# Surrogate-model predictions (not calculations)

At the ML-DD-RSH-CAM level, the N<sub>i</sub> defect in Ca<sub>2</sub>N<sub>3</sub>V (P3) (remark: further charges may be stable) shows a (-1/0) level relative to the valence band maximum of 2.27 eV.
According to ML-DD-RSH-CAM, the O<sub>As</sub> defect in AsCsSe<sub>2</sub> (Pbca) (remark: further charges may be stable) has a (-1/0) level relative to the valence band maximum of 1.05 eV.
At the ML-DD-RSH-CAM level, the Ir<sub>N</sub> defect in ordered CaGe<sub>0.5</sub>Si<sub>0.5</sub>N<sub>2</sub> (I-4) (remark: further charges may be stable) shows a (-1/0) level relative to the valence band maximum of 3.38 eV.
According to ML-HSE06, the O<sub>Cl</sub> defect in Cl<sub>9</sub>Cs<sub>5</sub>Nb<sub>2</sub>S<sub>4</sub> (Immm) (remark: further charges may be stable) has a (-1/0) level relative to the valence band maximum of 1.12 eV.
At the ML-HSE06 level, the N<sub>O</sub> defect in barium oxide (BaO) (P6<sub>3</sub>/mmc) (remark: further charges may be stable) shows a (-1/0) level relative to the valence band maximum of 2.17 eV.
At the ML-HSE06 level, the I<sub>O</sub> defect in AlO<sub>3</sub>Si (P-31m) (remark: further charges may be stable) shows a (-1/0) level relative to the valence band maximum of 5.00 eV.
At the ML-HSE06 level, As on Se's site in Cu2CdSiSeS3 (Cm) (remark: further charges may be stable) shows a (-1/0) level relative to the valence band maximum of 0.87 eV.
At the ML-r2SCAN with HSE06 band edges level, the N<sub>Se</sub> defect in olivine-type Mg<sub>2</sub>Se<sub>4</sub>Si (remark: further charges may be stable) shows a (-1/0) level relative to the valence band maximum of 0.43 eV.
According to ML-HSE06, the C<sub>P</sub> defect in AlCa<sub>3</sub>P<sub>3</sub> (Pnma) (remark: further charges may be stable) has a (-1/0) level relative to the valence band maximum of 0.35 eV.
According to ML-HSE06, the Ca<sub>C</sub> defect in CCaCsFO<sub>3</sub> (P-62m) (remark: further charges may be stable) has a (-1/0) level relative to the valence band maximum of 2.47 eV.
At the ML-DD-RSH-CAM level, the Cl<sub>O</sub> defect in dichromium pentoxide (Cr<sub>2</sub>O<sub>5</sub>) (Pmmn) (remark: further charges may be stable) shows a (-1/0) level relative to the valence band maximum of 2.81 eV.
According to ML-DD-RSH-CAM, the Li<sub>Sr</sub> defect in strontium nitrate (Sr(NO<sub>3</sub>)<sub>2</sub>) (Pa-3) (remark: further charges may be stable) has a (-1/0) level relative to the valence band maximum of 3.30 eV.
At the ML-r2SCAN with HSE06 band edges level, the H<sub>i</sub> defect in Fe<sub>5</sub>O<sub>12</sub>Si<sub>3</sub> (Cc) (remark: further charges may be stable) shows a (-1/0) level relative to the valence band maximum of 2.10 eV.
According to ML-r2SCAN with HSE06 band edges, the O<sub>P</sub> defect in ordered Ga<sub>0.75</sub>Al<sub>0.25</sub>P (P-43m) (remark: further charges may be stable) has a (-1/0) level relative to the valence band maximum of 1.58 eV.
According to ML-r2SCAN, Bi on Ge's site in HfGe2N4 (P2/m) (remark: further charges may be stable) has a (-1/0) level relative to the valence band maximum of 1.53 eV.
According to ML-r2SCAN with HSE06 band edges, Ni on Sr's site in SrWON2 (P1) (remark: further charges may be stable) has a (-1/0) level relative to the valence band maximum of 1.09 eV.